Wherever a method is named below, the value is a machine-learned estimate of what it would give, not a calculation or measurement. Some random noise has been added.

Checked the ML-estimated r2SCAN+rVV10 relaxed adhesion energy (work per area to split the interface, minimized over which surface keeps the impurity) for a layer of NiAl (110) on a substrate of ThO₂ (111) with S at 12.7 atoms per nm² sandwiched between them (remark: this method failed a lab check: a work of adhesion's change between two substrates) and got 0.4 J m⁻².
We consider Pb (001) on Al-terminated Ti₂AlN (0001) with 9.5 atoms of F per square nanometre trapped beneath the film (remark: not checked against measurements), for which the ML-estimated DFT (r2SCAN) work of separation is about 0.38 J m⁻².
The ML-estimated r2SCAN+rVV10 prediction for the relaxed separation energy per unit area of Os (0001) deposited over Al at 0.42 monolayer coverage on rutile-structured GeO₂ (110) (remark: this method failed a lab check: a work of adhesion's change between two substrates) is about 2.2 J m⁻².
For a system consisting of K (110) on B-terminated Ta₂B (001) with 1.0e15 N atoms per square centimetre where the two meet (remark: not checked against measurements), the ML-estimated DFT (r2SCAN) work of adhesion (energy per area to part the interface into relaxed surfaces, leaving the impurity where the energy is lower) is about 1.24 J m⁻².
In the case of an overlayer of Al₃Sc (111) on Zr-terminated ZrB₂ (0001) with a sheet density of 5.3e14 P atoms per cm² at the buried interface (remark: not checked against measurements), the relaxed work of separation (impurity left on the energetically preferred surface) from ML-estimated DFT (r2SCAN) is about 1.9 J m⁻².
The ML-estimated r2SCAN+rVV10 value of the impurity-modified work of separation for an overlayer of Ag (001) on β-gallia-structured Ga₂O₃ (100) with Zr at a coverage of 0.44 ML at the buried interface (remark: this method failed a lab check: a work of adhesion's change between two substrates) is 1.7 J m⁻².
Based on ML-estimated r2SCAN+rVV10, the relaxed work of separation (impurity left on the energetically preferred surface) for the TiAl (101)/BeAl₂O₄ (101) boundary decorated with an amount of Cl equivalent to 1/4 ML (remark: this method failed a lab check: a work of adhesion's change between two substrates) is estimated at 0.6 J m⁻².
The short answer is that the ML-estimated DFT (r2SCAN) relaxed adhesion energy (work per area to split the interface, minimized over which surface keeps the impurity) for Rh (111) on Sr-terminated SrHfO₃ (101) with an amount of F equivalent to 1/4 ML between them (remark: not checked against measurements) is about 1.2 J m⁻².
Within the ML-estimated r2SCAN+rVV10 approximation, the relaxed work of separation (cost per unit area of detaching the film, with the impurity on the more favourable face) for the Sb (0001)/La₂O₃ (0001) boundary decorated with a sheet density of 8.3e14 B atoms per cm² (remark: this method failed a lab check: a work of adhesion's change between two substrates) takes the value about 0.5 J m⁻².
The ML-estimated r2SCAN+rVV10 value of the film-substrate work of separation (including relaxation, with the impurity remaining on the surface where it is more stable) for the interface between Au (001) and TaB (101) containing 11.4 atoms/nm² of S (remark: this method has passed no lab check, and failed one on pairs that react) is 0.6 J m⁻².
The table lists the ML-estimated DFT (r2SCAN) relaxed separation work (lower of the values for leaving the impurity on the film or on the substrate) for Co (0001) on N-terminated MoN (11-20) with Cl at 0.43 monolayer coverage between them (remark: not checked against measurements) as about 0.3 J m⁻².
For a system consisting of Rh (111) in contact with ZrSiO₄ (100) across an interface containing 8.9 atoms/nm² of Al (remark: this method failed a lab check: a work of adhesion's change between two substrates), the ML-estimated r2SCAN+rVV10 work of adhesion (energy per area to part the interface into relaxed surfaces, leaving the impurity where the energy is lower) is 1.51 J m⁻².
Evaluating the work of adhesion (energy per area to part the interface into relaxed surfaces, leaving the impurity where the energy is lower) for TiB (210) covered first with a sheet density of 5.1e14 O atoms per cm² and then with Cr (110) (remark: not checked against measurements) with ML-estimated DFT (r2SCAN) gives 3.42 J m⁻².
For the separation energy per unit area (after relaxation, impurity kept on the side that minimizes the energy) of Zn (0001) on Al-terminated Ti₂AlC (0001) with N at a coverage of 1/3 ML where the two meet (remark: not checked against measurements), ML-estimated DFT (r2SCAN) yields 1.0 J m⁻².
